Estimated by a model fitted to DFT

C40 TaGe2(0001)/tetragonal BaNb4O6(001) interface by ML-predicted r2SCAN+rVV10 -> work of separation 1.62 J m⁻²